Machine-learning estimates, not calculations

α-quartz silica, aluminum hopping between interstitial positions, neutral charge state; ML-r²SCAN; migration barrier: 0.92 eV
diamond-cubic germanium, palladium hopping between interstitial positions, 2+ charge state; estimated r²SCAN; migration barrier: 0.46 eV
monoclinic zirconium dioxide, zinc hopping between interstitial positions, 2+ charge state; ML-predicted r²SCAN; migration barrier: 2.26 eV
zincblende boron arsenide, hafnium hopping between interstitial positions, neutral charge state; ML-estimated r²SCAN; migration barrier: 2.77 eV
fluorite-type calcium fluoride, Va_Ca-mediated Ni_Ca diffusion, 2- charge state; ML-r²SCAN; migration barrier: 1.89 eV
bixbyite scandia, iron hopping between interstitial positions, 1+ charge state; ML-predicted r²SCAN; migration barrier: 0.98 eV
θ-aluminum oxide, gold hopping between interstitial positions, 3+ charge state; ML-estimated r²SCAN; migration barrier: 1.12 eV
zircon-type hafnium silicate, Va_O-mediated P_O diffusion, neutral charge state; ML-predicted r²SCAN; migration barrier: 3.25 eV
ZnSe in F-43m, Pt migration by the interstitial mechanism, zinc-blende, charge +1; surrogate r²SCAN; migration barrier: 0.36 eV
bixbyite indium(III) oxide, chlorine hopping between interstitial positions, 3+ charge state; ML-r²SCAN; migration barrier: 1.69 eV
GaSb in F-43m, Si migration by the interstitial mechanism, zinc-blende, charge -2; ML-predicted r²SCAN; migration barrier: 0.9 eV
ZnS in F-43m, Al migration by the vacancy mechanism, zinc-blende, on Zn's site, paired with a vacancy of Zn, charge -1; ML-HSE; migration barrier: 1.63 eV
orthorhombic yttrium fluoride, zirconium hopping between interstitial positions, 2+ charge state; ML-estimated r²SCAN; migration barrier: 1.68 eV
zincblende indium phosphide, Va_In-mediated Ba_In diffusion, 4- charge state; ML-predicted r²SCAN; migration barrier: 2.06 eV
3C-silicon carbide, fluorine hopping between interstitial positions, 1+ charge state; ML-estimated r²SCAN; migration barrier: 2.3 eV
β-silicon nitride, Va_N-mediated C_N diffusion, neutral charge state; ML-estimated HSE; migration barrier: 5.15 eV
cuprite copper(I) oxide, molybdenum hopping between interstitial positions, 1+ charge state; surrogate r²SCAN; migration barrier: 0.74 eV
zincblende cadmium telluride, molybdenum hopping between interstitial positions, neutral charge state; ML-estimated HSE; migration barrier: 0.87 eV
diamond-cubic carbon, Va_C-mediated Cd_C diffusion, neutral charge state; ML-predicted r²SCAN; migration barrier: 9.72 eV
AlAs in F-43m, P migration by the interstitial mechanism, zinc-blende, charge -1; ML-estimated r²SCAN; migration barrier: 0.95 eV
Si in Fd-3m, Au migration by the interstitial mechanism, diamond-cubic, charge -1; ML-r²SCAN; migration barrier: 0.5 eV
ordered zincblende In0.5Ga0.5As, gold hopping between interstitial positions, 1- charge state; ML-HSE; migration barrier: 0.52 eV
zincblende gallium arsenide, Va_As-mediated I_As diffusion, 3- charge state; ML-HSE; migration barrier: 3.1 eV
bixbyite yttria, Va_O-mediated Te_O diffusion, neutral charge state; ML-HSE; migration barrier: 3.02 eV